Machine-learning estimates, not calculations

Calculations on cubic RuAl(110) on monoclinic Ba2ZnO3(010) with ML-r2SCAN+rVV10 (remark: this method failed a lab check: work of separation) yield an ideal work of separation of 0.83 J/m².
With ML-r2SCAN+rVV10, we obtain for tetragonal Co2B(110) on polar orthorhombic ZrO2(100) (remark: this method failed a lab check: work of separation) an ideal work of separation of 2.28 J/m².
Calculations on CuPd(110) deposited on Ti-ended orthorhombic perovskite-structured CaTiO3(010) with ML-r2SCAN+rVV10 (remark: this method failed a lab check: a work of adhesion's change between two substrates) yield an ideal work of separation of 1.27 J/m².
Calculations on cubic MgAu(110) on orthorhombic Sb2S3(100) with ML-r2SCAN+rVV10 (remark: this method failed a lab check: work of separation) yield an ideal work of separation of 0.68 J/m².
Calculations on P-3m1 Ta2C(0001) on I41/amd Sn(101) with ML-r2SCAN+rVV10 yield an ideal work of separation of 3.36 J/m².
Calculations on NaCl-type TbTe(100) on body-centered cubic Nb(100) with ML-r2SCAN+rVV10 yield an ideal work of separation of 1.88 J/m².
With ML-r2SCAN+rVV10, we obtain for Pbcn Mo2C(101) on P4/mbm YB4(100) an ideal work of separation of 3.76 J/m².
Calculations on Fd-3m Ti2C(110) on R-3m KNdS2(10-14) with ML-r2SCAN+rVV10 (remark: this method failed a lab check: work of separation) yield an ideal work of separation of 1.56 J/m².